| compound | space group | theory | bulk elastic modulus [GPa] |
|---|---|---|---|
| CdBa2N2 | #139 | ML-r2SCAN meta-GGA | 55 |
| SnZnZr6 | #200 | ML-r2SCAN meta-GGA | 102 |